ML-r2SCAN meta-GGA gives a Ti3Rh electrode on a-Al2O3, with 4.5 O/nm² at the interface (remark: a learned potential made the glass) a work of adhesion W_ad for rigid separation of 3.04 J/m².
ML-r2SCAN meta-GGA predicts that a neutral vacant yttrium site in monoclinic yttrium tantalum nitride (YTa3N6) (P2_1/m, no. 11) (Y-rich) has an E_f of 7.83 eV.